Surrogate-model predictions

When a complex of a substitutional B impurity at the La site and a substitutional Si impurity at the O site in rhombohedral LaAlO3 in R-3c is calculated with estimated HSE, the association energy for Fermi energy at the valence band edge (isolated defects minus complex) is 1.88 eV.